Surrogate-model predictions for known or invented materials:

* P42/mnm CoF2(100) on Pnnm InS(010), fit 2: ML-r2SCAN+rVV10 with HSE06 band edges valence offset (film less substrate) -1.43 eV
* PdZnSeO6 (P3_1, #144): ML-rev-vdW-DF2 predicted band gap 1.06 eV
* Zn3B2Se6 (C2, #5): ML-DFT (r2SCAN) electronic permittivity by r2SCAN 6.52
* amorphous SiO2/HfO2 stack with an oxide layer whose cations are 75% gadolinium and 25% indium: ML-DFT (r2SCAN) (remark: a learned potential made the glass; this method failed a lab check; the HfO2 is largely crystalline) threshold shift -0.368 V
* Y/H-terminated diamond(001): ML-DFT (r2SCAN) interface energy 1.00 J/m²
* Hf2S(0001) deposited on WN(0001), lattice match 2: ML-r2SCAN+rVV10 (remark: this method failed a lab check) work of separation 5.97 J/m²
* Ag(001) on BaF2(111) (fluorite structure): ML-r2SCAN+rVV10 with HSE06 band edges electron barrier 3.38 eV
* Gd5Si3 on SiGe(110): ML-r2SCAN with HSE06 band edges (remark: this method failed a lab check; 4f levels left out) electron barrier 0.57 eV